# ML estimates for materials that may not exist (not simulated directly)

Calculations on tetragonal SnO2(100) grown on tetragonal LaOF(100) with ML-r²SCAN+rVV10 with HSE06 band edges yield a valence-band offset (SnO2 minus LaOF) of -1.2 eV. Calculations on F-43m ErAuSn(100) on I4/mmm La2O2Te(101), fit 2 with ML-r²SCAN+rVV10 with HSE06 band edges (remark: 4f levels left out) yield a valence-band offset (ErAuSn minus La2O2Te) of 1.5 eV.